Task: estimate the ML-r2SCAN with HSE06 band edges result for a nickel arsenide/6H-SiC(0001) stack (remark: this method failed a lab check).
Answer: Schottky barrier Φ$_n$ 0.92 eV

Task: estimate the ML model of the study of adsorption in HSE06 (starting from r2SCAN's structures) result for Mg$_3$ZrRh$_2$(017) (space group Amm2, No. 38).
Answer: energy of oxygen adsorption with the Heyd–Scuseria–Ernzerhof (HSE06) functional -2.23 eV

Task: estimate the ML-r2SCAN result for K$_2$Ag$_4$TeO$_6$ (space group R$\bar{3}$, No. 148).
Answer: ε$_s$ 9.3

Q: What does ML-HSE06 give for a substitutional Mg impurity at the Li site in potassium lithium gallium phosphide (K₂LiGaP₂) (space group Cmce) (remark: further charges may be stable)?
A: The (+1/0) thermodynamic transition level above the valence band edge is 2.14 eV.

Q: What does ML-r2SCAN with HSE06's shift give for amorphous GeSiAlON (26.6 at.% Ge, 8.6 at.% Si, 3.9 at.% Al, 30.5 at.% O and 30.5 at.% N) (remark: a learned potential made the glass; this method failed a lab check)?
A: The estimated optical band gap (Tauc) is 3.68 eV.

Task: estimate the ML-r2SCAN result for a neutral O monovacancy in CuMoO$_3$ (space group R$\bar{3}$, No. 148) (at the O-rich extreme).
Answer: formation energy E$_f$ 4.11 eV

Q: What does ML-r2SCAN give for LiMg$_2$CoFeS$_5$ (space group C2, No. 5)?
A: The effective mass of electrons is 5.5 mₑ.

Q: What does ML-r2SCANh give for MgHgP$_2$O$_7$ (space group P$\bar{1}$, No. 2)?
A: The ε$_∞$ is 3.00.